Neither calculated nor measured, every value below is a machine-learned model's estimate of what the named method would find. Some random noise has been added.

Checked the estimated r2SCAN meta-GGA segregation energy (final minus initial energy as the dopant leaves the semiconductor interior for the best interface site) for an interface between CoSi and Si (111) containing the Zr_i defect (remark: an idealized interface) and got -3.5 eV.
For a monovacancy with one Ge substituted in its first shell in elemental silicon after capturing one Pd atom in an interstitial position (remark: all defects neutral), the estimated HSE06 hybrid DFT interstitial trapping energy is about 4.32 eV.
The entry for the F–Ag complex (F_Ge–Ag_Si) in zinc-blende Si0.5Ge0.5 (F-43m, atomically ordered alloy) records the estimated HSE06 hybrid DFT binding energy of the complex (neutral pair from neutral constituents, > 0 is attractive) as about 2.7 eV.
The estimated HSE06 hybrid DFT result for the interstitial-to-cluster binding energy of interstitial H held at the vacancy-centred Be4V cluster in diamond-cubic germanium (remark: all defects neutral) is 1.7 eV.
The estimated HSE06 hybrid DFT data give the E_bind for neutral pair from neutral constituents (> 0 is attractive) for Re_Ge–Pd_Ge in zinc-blende SiGe (ordered alloy phase) as 0.4 eV.
Using estimated r2SCAN meta-GGA, we find that the segregation energy (minimum dopant energy over interface sites minus its energy within the semiconductor) for a single P atom replacing Si at the interface of TaRh3 (relaxed from COD 1537859) on Si (110) (remark: an idealized interface) is about -0.9 eV.
Next is the complex formed when an extra Ni atom between lattice sites joins a complex of one vacancy and one Zn on adjoining lattice sites in α-Ge (remark: all defects neutral), where estimated HSE06 hybrid DFT puts the stepwise interstitial binding energy at about 2.6 eV.
